Estimated by a model fitted to DFT

theta-Al2O3, first-neighbour pair formed by interstitial Mn and a vacancy on the O sublattice
functional: estimated HSE06
pair binding energy (v_O(+1) + Mn_i(+1) → v_O–Mn_i(+2)): 1.08 eV